Formula & Symmetry & Functional & Remark & Result \\
\hline
La$_{3}$SbAs$_{2}$ & No. 71 & ML-r2SCAN+rVV10 & probably metallic, and in good metals electrons carry most of the heat & lower limit of lattice thermal conductivity 0.535 W m⁻¹ K⁻¹ \\
KGaYSe$_{3}$ & No. 63 & ML-r2SCAN+rVV10 shifted to the HSE06 gap & - & photovoltaic efficiency limit of a 0.5 μm film from direct optical transitions 18.9 % \\